Machine-learning estimates for known or invented materials (not first-principles results)

We ran ML-r²SCAN with HSE06 band edges on the WIr3–Si(110) interface, with interfacial W (remark: this method failed a lab check) and found that its φBn is 0.64 eV. When the (100) face of triclinic samarium thulium tungsten oxide Sm4Tm2W6O27 (P-1, No. 2) (from the bulk band edges) is calculated with ML-r2SCAN meta-GGA (remark: 4f levels left out), the VBM depth below vacuum is 7.58 eV.